# Values estimated by a neural network for real and hypothetical materials (not calculations)

Sc(0001) bonded to S-ended Ti2SC(0001) (211 MAX structure) | ML-r2SCAN+rVV10 (remark: this method failed a lab check) | work of separation 3.73 J m⁻²
Ir(111) bonded to Ga2O3(11−20) (corundum structure) | ML-r2SCAN+rVV10 (remark: this method failed a lab check) | work of separation 1.67 J m⁻²
Ga(010) on WSi-ended W5Si3(110) (W5Si3 structure) | ML-r2SCAN+rVV10 (remark: this method failed a lab check) | work of separation 3.23 J m⁻²
Tl(0001) bonded to RuO2(101) (rutile structure) | ML-r2SCAN+rVV10 (remark: this method failed a lab check) | work of separation 1.23 J m⁻²
Y(0001) bonded to Li2O(110) (antifluorite structure) | ML-r2SCAN+rVV10 (remark: this method failed a lab check) | work of separation 1.43 J m⁻²
K(110) bonded to Li2O(111) (antifluorite structure) | ML-r2SCAN+rVV10 (remark: this method failed a lab check) | work of separation 0.19 J m⁻²
Al3Sc(111) bonded to WO3(001) (monoclinic tungsten trioxide structure) | ML-r2SCAN+rVV10 (remark: this method failed a lab check) | work of separation 1.68 J m⁻²
Sr(001) bonded to Al-ended Ti2AlC(0001) (211 MAX structure) | ML-r2SCAN+rVV10 (remark: this method failed a lab check) | work of separation 1.29 J m⁻²
Pb(111) bonded to MoO2(100) (tugarinovite structure) | ML-r2SCAN+rVV10 (remark: this method failed a lab check) | work of separation 0.71 J m⁻²
Pt(111) bonded to Nb2C(0001) (anti-CdI2 structure) | ML-r2SCAN+rVV10 (remark: this method failed a lab check) | work of separation 5.93 J m⁻²
Rh(111) bonded to YTaO4(−111) (M′-fergusonite structure) | ML-r2SCAN+rVV10 (remark: this method failed a lab check) | work of separation 1.25 J m⁻²
Ca(111) bonded to Al2O3(01−12) (corundum structure) | ML-r2SCAN+rVV10 (remark: this method failed a lab check) | work of separation 1.46 J m⁻²
Tl(0001) on Ta2Si(112) (CuAl2 structure) | ML-r2SCAN+rVV10 (remark: this method failed a lab check) | work of separation 1.79 J m⁻²
La(001) on ZnGa2O4(001) (spinel structure) | ML-r2SCAN+rVV10 (remark: this method failed a lab check) | work of separation 2.50 J m⁻²
Cu(001) on MoSi-ended Mo3Si(001) (A15 structure) | ML-r2SCAN+rVV10 (remark: this method failed a lab check) | work of separation 3.51 J m⁻²
Mg(0001) bonded to BN(0001) (layered boron nitride structure) | ML-r2SCAN+rVV10 (remark: this method failed a lab check) | work of separation 0.22 J m⁻²
CuZn(110) bonded to Ru-ended RuSi(111) (caesium chloride structure) | ML-r2SCAN+rVV10 (remark: this method failed a lab check) | work of separation 2.84 J m⁻²
Cr(110) on Ga-ended Ti2GaC(0001) (211 MAX structure) | ML-r2SCAN+rVV10 (remark: this method failed a lab check) | work of separation 3.63 J m⁻²
Tl(0001) bonded to LaOBr(001) (matlockite structure) | ML-r2SCAN+rVV10 (remark: this method failed a lab check) | work of separation 0.26 J m⁻²
Zr(0001) bonded to ScB2(10−11) (aluminium diboride structure) | ML-r2SCAN+rVV10 (remark: this method failed a lab check) | work of separation 3.64 J m⁻²
Fe(110) bonded to Ti-ended Ti3AlC2(0001) (312 MAX structure) | ML-r2SCAN+rVV10 (remark: this method failed a lab check) | work of separation 4.70 J m⁻²
CuZn(110) bonded to Zr-ended ZrB2(0001) (aluminium diboride structure) | ML-r2SCAN+rVV10 (remark: this method failed a lab check) | work of separation 3.87 J m⁻²
Al(111) bonded to LiNbO3(11−20) (lithium niobate structure) | ML-r2SCAN+rVV10 (remark: this method failed a lab check) | work of separation 1.15 J m⁻²
Na(110) bonded to SrO(001) (rock salt structure) | ML-r2SCAN+rVV10 (remark: this method failed a lab check) | work of separation 0.37 J m⁻²